{"formula": "triclinic WRh10Ru2V3Ca2", "sg": "P1, no. 1", "xc": "ML-r2SCAN meta-GGA", "interband imaginary permittivity ε″ at 0.5 eV": 92}
{"formula": "rhombohedral AuIr2RhCa6", "sg": "R3, no. 146", "xc": "ML-r2SCAN meta-GGA", "interband imaginary permittivity ε″ at 0.5 eV": 42.4}
{"formula": "Zn5Ga", "sg": "C2/m", "xc": "ML-r2SCAN meta-GGA", "interband imaginary permittivity ε″ at 0.5 eV": 75}
{"formula": "EuGdSe3", "sg": "Pnma", "xc": "ML-r2SCAN meta-GGA", "interband imaginary permittivity ε″ at 0.5 eV": 16.0}
{"formula": "monoclinic Co5Cu3Sr7BaO24", "sg": "P2_1/m, no. 11", "xc": "ML-r2SCAN+U", "interband imaginary permittivity ε″ at 0.5 eV": 28.6}
{"formula": "Y6Si3OSe2", "sg": "C2/m", "xc": "ML-r2SCAN meta-GGA", "interband imaginary permittivity ε″ at 0.5 eV": 17.5}
{"formula": "orthorhombic Hf3CBi", "sg": "Cmmm, no. 65", "xc": "ML-r2SCAN meta-GGA", "interband imaginary permittivity ε″ at 0.5 eV": 42.9}
{"formula": "orthorhombic Ir3Cr2V", "sg": "Cmmm, no. 65", "xc": "ML-r2SCAN meta-GGA", "interband imaginary permittivity ε″ at 0.5 eV": 73}
{"formula": "La2ZrSi3", "sg": "Fmmm", "xc": "ML-r2SCAN meta-GGA", "interband imaginary permittivity ε″ at 0.5 eV": 52}
{"formula": "tetragonal Ca2Y2La", "sg": "P4/mmm, no. 123", "xc": "ML-r2SCAN meta-GGA", "interband imaginary permittivity ε″ at 0.5 eV": 60}
{"formula": "Ba3Ir4Ge4", "sg": "I-43m", "xc": "ML-r2SCAN meta-GGA", "interband imaginary permittivity ε″ at 0.5 eV": 41.7}
{"formula": "orthorhombic PtSr4", "sg": "Cmce, no. 64", "xc": "ML-r2SCAN+rVV10", "interband imaginary permittivity ε″ at 0.5 eV": 57}
{"formula": "La10HfZn4Rh9", "sg": "Cmmm", "xc": "ML-r2SCAN meta-GGA", "interband imaginary permittivity ε″ at 0.5 eV": 72}
{"formula": "tetragonal CrIr2Ge", "sg": "I4/mmm, no. 139", "xc": "ML-r2SCAN meta-GGA", "interband imaginary permittivity ε″ at 0.5 eV": 18.1}
{"formula": "tetragonal ZnAuZr4", "sg": "P4/mmm, no. 123", "xc": "ML-r2SCAN meta-GGA", "interband imaginary permittivity ε″ at 0.5 eV": 55}
{"formula": "CaMgAg5", "sg": "I-4m2", "xc": "ML-r2SCAN meta-GGA", "interband imaginary permittivity ε″ at 0.5 eV": 86}
{"formula": "tetragonal V2TiGe2", "sg": "P4/mbm, no. 127", "xc": "ML-r2SCAN meta-GGA", "interband imaginary permittivity ε″ at 0.5 eV": 65}
{"formula": "orthorhombic Sn3AgLa", "sg": "Cmcm, no. 63", "xc": "ML-r2SCAN meta-GGA", "interband imaginary permittivity ε″ at 0.5 eV": 67}
{"formula": "monoclinic RuCa2Si2", "sg": "C2/m, no. 12", "xc": "ML-r2SCAN meta-GGA", "interband imaginary permittivity ε″ at 0.5 eV": 30.3}
{"formula": "trigonal Ga2ZnMo2Ir", "sg": "P-3m1, no. 164", "xc": "ML-r2SCAN meta-GGA", "interband imaginary permittivity ε″ at 0.5 eV": 32.9}
{"formula": "Sc3P2Ge", "sg": "P63/mmc", "xc": "ML-r2SCAN meta-GGA", "interband imaginary permittivity ε″ at 0.5 eV": 21.3}
{"formula": "orthorhombic GaPt", "sg": "Pmma, no. 51", "xc": "ML-r2SCAN meta-GGA", "interband imaginary permittivity ε″ at 0.5 eV": 26.4}
{"formula": "ZrIrRuGe2", "sg": "I-4m2", "xc": "ML-r2SCAN meta-GGA", "interband imaginary permittivity ε″ at 0.5 eV": 34.3}
{"formula": "InAs4", "sg": "P1", "xc": "ML-r2SCAN meta-GGA", "interband imaginary permittivity ε″ at 0.5 eV": 3.30}
{"formula": "Al3NiGa3", "sg": "C2/m", "xc": "ML-r2SCAN meta-GGA", "interband imaginary permittivity ε″ at 0.5 eV": 98}
{"formula": "monoclinic Mg2FeSi2Tc3", "sg": "Cm, no. 8", "xc": "ML-r2SCAN meta-GGA", "interband imaginary permittivity ε″ at 0.5 eV": 43.6}
{"formula": "orthorhombic Hf3InTa2", "sg": "Cmmm, no. 65", "xc": "ML-r2SCAN meta-GGA", "interband imaginary permittivity ε″ at 0.5 eV": 68}
{"formula": "tetragonal HfGa2In6", "sg": "I4/mmm, no. 139", "xc": "ML-r2SCAN meta-GGA", "interband imaginary permittivity ε″ at 0.5 eV": 146}
{"formula": "orthorhombic Mo3W4V", "sg": "Immm, no. 71", "xc": "ML-r2SCAN meta-GGA", "interband imaginary permittivity ε″ at 0.5 eV": 30.5}
{"formula": "orthorhombic Pd2HoSi", "sg": "Pnma, no. 62", "xc": "ML-r2SCAN meta-GGA", "interband imaginary permittivity ε″ at 0.5 eV": 43.0}
{"formula": "trigonal Sc2LaSe3", "sg": "P-3m1, no. 164", "xc": "ML-r2SCAN+rVV10", "interband imaginary permittivity ε″ at 0.5 eV": 25.1}
{"formula": "trigonal TiTeS", "sg": "P3m1, no. 156", "xc": "ML-r2SCAN+rVV10", "interband imaginary permittivity ε″ at 0.5 eV": 10.4}